Machine-learning estimates, not calculations

Calculations on substitutional Br on the N site paired with the P-on-Si substitution at nearest-neighbour distance in β-Si3N4 [P63/m] with ML-predicted HSE06 yield a binding energy of the complex formed via Br_N(+2) + P_Si(+1) → Br_N–P_Si(+3) of -1.37 eV.
With ML-predicted HSE06, we obtain for Si substituting for Al immediately neighbouring Y occupying one Al site in θ-Al2O3 a defect-pair binding energy for Si_Al(-1) + Y_Al(0) → Si_Al–Y_Al(-1) of 0.65 eV.